Estimates from a network trained on simulations for real and hypothetical materials (not calculations).

1. cubic CdS (111)B/InAs (111)A interface: ML-r2SCAN+rVV10 with HSE06 band edges VBM of CdS relative to InAs -1.29 eV
2. Fm-3m BaS(100) on I4/mmm Ba4As2O(101): ML-r2SCAN+rVV10 with HSE06 band edges VBM of BaS relative to Ba4As2O -1.85 eV
3. CaI2 (0001)/BaSe (100) interface: ML-r2SCAN+rVV10 with HSE06 band edges VBM of CaI2 relative to BaSe -2.12 eV
4. Ba2TiSi2O8 (110)/BP (100) interface, lattice match 2: ML-r2SCAN+rVV10 with HSE06 band edges VBM of Ba2TiSi2O8 relative to BP -3.56 eV
5. R-3m Bi2Se3(0001) on P63mc MgTe(10-10): ML-r2SCAN+rVV10 with HSE06 band edges VBM of Bi2Se3 relative to MgTe -0.17 eV
6. Fmmm Cs2P3(111) on Pnma YCuS2(001): ML-r2SCAN+rVV10 with HSE06 band edges VBM of Cs2P3 relative to YCuS2 1.97 eV
7. SrHBr (001)/Te (10-10) interface: ML-r2SCAN+rVV10 with HSE06 band edges VBM of SrHBr relative to Te -2.19 eV
8. Li3Sb (100)/Zn2V2O7 (111) interface: ML-r2SCAN+rVV10 with HSE06 band edges VBM of Li3Sb relative to Zn2V2O7 3.31 eV
9. P63/mmc Al5C3N(0001) on P63/mmc Sc2O2S(0001): ML-r2SCAN+rVV10 with HSE06 band edges VBM of Al5C3N relative to Sc2O2S 1.10 eV
10. Ag2GeO3 (010)/InP (110) interface: ML-r2SCAN+rVV10 with HSE06 band edges VBM of Ag2GeO3 relative to InP -0.43 eV
11. Li2Te (110)/Zn3P2 (001) interface: ML-r2SCAN+rVV10 with HSE06 band edges VBM of Li2Te relative to Zn3P2 -1.44 eV
12. Cu2MgSiSe4 (110)/cubic GaN (100) interface: ML-r2SCAN+rVV10 with HSE06 band edges VBM of Cu2MgSiSe4 relative to GaN 1.18 eV
13. trigonal GeO2 (10-11)/SrS (100) interface: ML-r2SCAN+rVV10 with HSE06 band edges VBM of GeO2 relative to SrS -2.33 eV
14. IrAs3 (110)/BaAgP (0001) interface: ML-r2SCAN+rVV10 with HSE06 band edges VBM of IrAs3 relative to BaAgP 0.33 eV
15. Fd-3m Si(100) on R-3m Ba3V2O8(01-12), fit 2: ML-r2SCAN+rVV10 with HSE06 band edges VBM of Si relative to Ba3V2O8 3.86 eV
16. PtP2 (110)/SrCaSi (100) interface, lattice match 2: ML-r2SCAN+rVV10 with HSE06 band edges VBM of PtP2 relative to SrCaSi -0.26 eV
17. Sr2Nb2O7 (010)/SrNb2O6 (010) interface: ML-r2SCAN+rVV10 with HSE06 band edges VBM of Sr2Nb2O7 relative to SrNb2O6 -0.25 eV
18. NaBiO3 (0001)/ZnTe (100) interface: ML-r2SCAN+rVV10 with HSE06 band edges VBM of NaBiO3 relative to ZnTe -3.21 eV
19. AlInP2 (100) [zincblende (110)]/ZnGa2O4 (100) interface: ML-r2SCAN+rVV10 with HSE06 band edges VBM of AlInP2 relative to ZnGa2O4 2.82 eV
20. hexagonal Si3N4 (11-20)/Rb2HgO2 (001) interface: ML-r2SCAN+rVV10 with HSE06 band edges VBM of Si3N4 relative to Rb2HgO2 -0.02 eV
21. trigonal SiO2 (10-10)/BaNiO3 (10-10) interface: ML-r2SCAN+rVV10 with HSE06 band edges VBM of SiO2 relative to BaNiO3 -0.61 eV
22. BaCu4S3 (010)/RbDyO2 (10-14) interface: ML-r2SCAN+rVV10 with HSE06 band edges (remark: 4f levels left out) VBM of BaCu4S3 relative to RbDyO2 2.06 eV
23. I-42d CuGaS2(101) on Fm-3m CsH(100): ML-r2SCAN+rVV10 with HSE06 band edges VBM of CuGaS2 relative to CsH -0.57 eV
24. CoO (100)/PbZrO3 (001) interface: ML-r2SCAN+rVV10 with HSE06 band edges VBM of CoO relative to PbZrO3 1.13 eV